Task: estimate the ML-r²SCAN result for the (112) surface of IrFeSi (Pnma).
Answer: surface energy 1.87 J/m²

Q: What does ML-r²SCAN give for a Cu2O2Pd(31-1) slab (#10)?
A: The surface energy is 0.95 J/m².

Q: What does ML-r²SCAN give for the RhZr–Al2O3 interface, with 4.5 interfacial O atoms per nm² (remark: a learned potential made the glass)?
A: The unrelaxed work of separation is 3.20 J/m².

Task: estimate the ML-r²SCAN result for the (101) surface of Sb2O(SO4)2 (P41212) (from the bulk band edges).
Answer: ionization energy 7.57 eV

Task: estimate the ML-r²SCAN result for Sb in Ag at 900 K.
Answer: free energy of segregation to grain boundaries -0.15 eV

Q: What does ML-r²SCAN give for As2Cd2CuO8 (#2) (remark: without LO-TO splitting)?
A: The highest zone-center phonon is 875 cm⁻¹.

Task: estimate the ML-r²SCAN+rVV10 with HSE06 band edges result for I-42d MgGeP2(001) on F-43m VFeSb(100).
Answer: valence offset (film less substrate) -0.04 eV

Task: estimate the ML-r²SCAN result for one carbon and one oxygen atom with their lattice sites swapped in C18H14O2 (#2) (charge: 0).
Answer: energy to exchange two nearby atoms 2.07 eV

Q: What does ML-r²SCAN+rVV10 give for the Rh(111)/Ti2N(111) interface (remark: this method failed a lab check)?
A: The work of separation is 4.36 J/m².

Q: What does ML-r²SCAN give for a TiPt3/InGaAs2(110) Schottky junction?
A: The interface energy is 0.77 J/m².

Q: What does ML-r²SCAN give for the crystalline NiSc–ZrO2 interface (remark: a learned potential made the glass)?
A: The unrelaxed work of separation is 4.39 J/m².

Q: What does ML-r²SCAN+rVV10 give for amorphous aluminum titanium gallium oxide (Al0.63Ti0.26Ga0.11O1.63) (remark: a learned potential made the glass)?
A: The Young's modulus is 145 GPa.

Task: estimate the ML-r²SCAN+rVV10 result for a C6H7BrP2O3Pb(100) slab (#14).
Answer: surface energy 0.15 J/m²

Q: What does ML-r²SCAN with HSE06's shift give for amorphous Ti66Ni34 oxide (remark: a learned potential made the glass; this method failed a lab check)?
A: The predicted Tauc gap is 3.92 eV.

Task: estimate the ML-r²SCAN+rVV10 result for a-Si25.3Y16.2O25.7N32.8 (remark: a learned potential made the glass).
Answer: formation energy -2.24 eV/atom

Task: estimate the ML-r²SCAN result for AgSnY (#186).
Answer: phonon-limited resistivity at 300 K 30.8 μΩ cm

Q: What does ML-r²SCAN give for Li5LuB4H20 (R3)?
A: The formation energy is -0.38 eV per atom.

Task: estimate the ML-r²SCAN+rVV10 result for melt-quenched amorphous Si$_{0.74}$Te$_{0.21}$Al$_{0.05}$O$_x$N$_y$ (N/(N+O) = 0.65) (remark: a learned potential made the glass).
Answer: density 3.60 g/cm³

Q: What does ML-r²SCAN+rVV10 with HSE06 band edges give for the Mo(110)/polar orthorhombic hafnia-type ZrO2(110) interface?
A: The electron barrier is 1.60 eV.

Q: What does ML-r²SCAN give for amorphous silicon aluminum magnesium oxide (Si0.56Al0.3Mg0.14O1.71) (remark: a learned potential made the glass)?
A: The predicted gap with tail states is 4.50 eV.

Q: What does ML-r²SCAN give for CaIrZn11 (#1)?
A: The shear modulus is 37.6 GPa.

Task: estimate the ML-r²SCAN result for AlCo6Cr3Y12 (#5).
Answer: plasma frequency 1.29 eV

Task: estimate the ML-r²SCAN result for a neutral gallium monovacancy in BaGa2In (#62) (under gallium-rich conditions).
Answer: formation energy 0.98 eV

Task: estimate the ML-r²SCAN+rVV10 result for CdPd3S4 (#84).
Answer: predicted band gap 0.28 eV